Estimates for ideal, clean interfaces

ML-predicted r2SCAN+rVV10 predicts that P4/mbm Mo3B2(110) on I4/mmm La2O2Te(103) (remark: this method failed a lab check: work of separation) has an ideal work of separation (W_sep) of 1.58 J m-2. ML-predicted r2SCAN+rVV10 gives Imma BaAg2(011) on Fm-3m KCl(100) (remark: this method failed a lab check: work of separation) an ideal work of separation (W_sep) of 0.39 J m-2. ML-predicted r2SCAN+rVV10 gives the CsAuCl3 (112) [I4/mmm]/Cs2TeCl6 (110) [Fm-3m] interface an ideal work of separation (W_sep) of 0.18 J m-2. ML-predicted r2SCAN+rVV10 predicts that the Ti (10-10) [P6_3/mmc]/ScAl3 (100) [Pm-3m] interface has an ideal work of separation (W_sep) of 3.83 J m-2. ML-predicted r2SCAN+rVV10 gives the LiPb (11-20) [R-3m]/SrCN2 (01-12) [R-3m] interface (remark: this method failed a lab check: work of separation) an ideal work of separation (W_sep) of 0.54 J m-2. ML-predicted r2SCAN+rVV10 gives the Cu2GeTe3 (010) [Imm2]/Ti2InN (0001) [P6_3/mmc] interface an ideal work of separation (W_sep) of 2.59 J m-2. ML-predicted r2SCAN+rVV10 predicts that the Pt (100) [Fm-3m]/Fe3Al2Si3 (001) [P-1] interface (remark: this method failed a lab check: work of separation) has an ideal work of separation (W_sep) of 5.26 J m-2. ML-predicted r2SCAN+rVV10 gives Fm-3m ErAs(100) on P63/mmc Zr3Al3C5(0001) an ideal work of separation (W_sep) of 1.72 J m-2.